Approximate values from a learned model

[ML-DFT-r2SCAN] Pd5In3 on ZnTe(110): interface energy per unit area = 0.82 J/m^2
[ML-r2SCAN+rVV10 with HSE06 band edges] NiAl(110) coating on ScPO4(100): barrier height Φ_Bn = 1.98 eV
[ML-r2SCAN with HSE06 band edges] tetragonal zinc diarsenide (P43212), O substituting for As (remark: further charges may be stable): transition level ε(0/−1) measured from the VBM = 0.90 eV
[ML-HSE06 + spin-orbit coupling] junction between AlAs and In0.5Al0.125Ga0.375As on GaSb(001) (remark: this method failed a lab check): valence band offset E_v(AlAs) − E_v(In0.5Al0.125Ga0.375As) = -0.28 eV
[ML-r2SCAN and HSE06] tetragonal PdBF5 (P4/n): static dielectric constant κ = 4.64
[ML-r2SCAN with HSE06 band edges] PdSn3/AlN(10-10) stack (remark: this method failed a lab check): barrier height Φ_Bn = 2.71 eV
[ML-DFT-r2SCAN] rhombohedral Rh4Hf3 (R-3): predicted band gap = 0.00 eV
[ML-r2SCAN with HSE06's shift] glassy Ge43Sb29Te28 (remark: a learned potential made the glass; this method failed a lab check): predicted optical band gap E_g from the Tauc plot = 0.27 eV
[ML-r2SCAN with HSE06 band edges] Zr2Rh/GaN(000-1) stack (remark: this method failed a lab check): barrier height Φ_Bn = 0.70 eV
[ML-DFT-r2SCAN] Ba2NaP (Cmcm), Na and Ba on each other's sites, charge: 0: close anti-site pair energy = 0.55 eV
[an ML model of a dielectric-dependent hybrid + spin-orbit coupling] junction between BaxSr1−xHfO3 (x = 0.5) and NaTaO3 on BaSnO3(001) (remark: this method failed a lab check): valence band offset E_v(Ba0.5Sr0.5HfO3) − E_v(NaTaO3) = -0.45 eV
[ML-DFT-HSE06] triclinic C18H10BrFMoNiS10 (P1): predicted band gap = 0.65 eV
[ML-r2SCAN with HSE06's shift] glassy 42.9SiO2–19Y2O3–38.1HfO2 (mol%) (remark: a learned potential made the glass; this method failed a lab check): predicted optical band gap E_g from the Tauc plot = 5.95 eV
[ML-r2SCAN with hybrid band edges] amorphous HfO1.71N0.19 on top of 1L-WS2 (remark: a learned potential made the glass; this method failed a lab check): conduction band offset E_c(Hf1O1.71N0.19) − E_c(WS2) = 1.82 eV
[ML-DFT-HSE06] triclinic Zn2Na2Si2O7 (P1): predicted band gap = 5.12 eV
[ML-r2SCAN+rVV10] F-43m GaAs(110) on Pnma Cd2GeAs4(001) (remark: this method failed a lab check): interfacial work of separation = 0.59 J/m^2
[ML-r2SCAN with HSE06 band edges] HfPd3 on CdS(0001) (remark: this method failed a lab check): barrier height Φ_Bn = 0.06 eV
[ML-DFT-r2SCAN] Ca2Mg2Ga3Ge (Pmm2): formation energy from the elements = -0.46 eV/atom
[ML-DFT-r2SCAN] amorphous Ni82Ga10P6Y2 (remark: a learned potential made the glass): dens. = 8.56 g/cm3
[ML-DFT-r2SCAN] PtSi/diamond(110) stack: interface energy per unit area = 3.90 J/m^2
[ML-HSE06 + spin-orbit coupling] junction between GaAs1−xSbx (x = 0.6875) and In0.125Al0.5Ga0.375Sb on GaSb(110) (remark: this method failed a lab check): conduction band offset E_c(In0.125Al0.5Ga0.375Sb) − E_c(GaAs0.3125Sb0.6875) = 0.83 eV
[ML-DFT-r2SCAN] orthorhombic GaZnAg2F7 (Imma), neutral F vacancy, fluorine-rich environment: defect formation enthalpy ΔH_f = 4.16 eV
[ML-r2SCAN+rVV10] rhombohedral BInSe3 (R3m): average lattice thermal conductivity κ_L at 300 K without isotope scattering (Boltzmann transport equation, r2SCAN) = 3.6 W/(m K)
[ML-DFT-r2SCAN] orthorhombic ScUB4MoPt (Cmcm): plasma frequency ω_p = 2.09 eV
[ML-r2SCAN+rVV10] AgCrP2Se6 (C2/c), (101) surface: ionization energy = 5.51 eV
[ML-r2SCAN+rVV10] triclinic Tl2Sr2Ba3F12 (P-1), (111) face: surface energy per unit area = 0.42 J/m^2
[ML-r2SCAN+rVV10] glassy Si0.68B0.17Al0.09Ba0.06O0.741N0.712 (remark: a learned potential made the glass): formation energy per atom = -1.95 eV/atom
[ML-r2SCAN with HSE06 band edges] VPt3/H-terminated diamond(100) stack (remark: this method failed a lab check): barrier height Φ_Bn = 4.91 eV
[ML-DFT-r2SCAN] orthorhombic AuAg2 (Cmcm): plasma frequency ω_p = 8.03 eV
[ML-DFT-r2SCAN] monoclinic HfCu2Se3 (P21/m): formation energy from the elements = -0.84 eV/atom
[ML-DFT-r2SCAN] orthorhombic NbSc2B5 (Pmma), (001) face: vacuum work function = 3.50 eV
[ML-DFT-r2SCAN] rhombohedral Mg2SrGe (R-3m): compression modulus = 35.8 GPa